Machine-learning estimates for materials that may not exist.

Compound & Space group & Case & Method & Heat capacity weighted anharmonic linewidth percent of frequency \\
\hline
Al$_{4}$ZnCdSe$_{4}$S$_{4}$ & C2, No. 5 & evaluated at temperature T = 300 K & ML-r2SCAN+rVV10 & 1.11 \\
RaGa$_{4}$Sb$_{2}$O$_{12}$ & I4/m, No. 87 & evaluated at temperature T = 300 K & ML-DFT-r2SCAN & 1.54 \\
MgMnSi$_{2}$O$_{6}$ & C2/c, No. 15 & evaluated at temperature T = 300 K & ML-r2SCAN+U & 2.16 \\
Lu$_{2}$CrFeO$_{6}$ & R$\bar{3}$, No. 148 & evaluated at temperature T = 300 K & ML-r2SCAN+U & 3.02 \\
K$_{2}$Al$_{2}$O(AsO$_{4}$)$_{2}$ & P$\bar{4}$, No. 81 & evaluated at temperature T = 300 K & ML-DFT-r2SCAN & 5.55 \\
LiTm$_{2}$IrO$_{6}$ & P2$_{1}$/c, No. 14 & evaluated at temperature T = 300 K & ML-DFT-r2SCAN & 3.02 \\
SnGeOS & Pca2$_{1}$, No. 29 & evaluated at temperature T = 300 K & ML-DFT-r2SCAN & 2.20 \\
Cu2HgSiC4 & Pc & at 300 K & ML-DFT-r2SCAN & 2.58 \\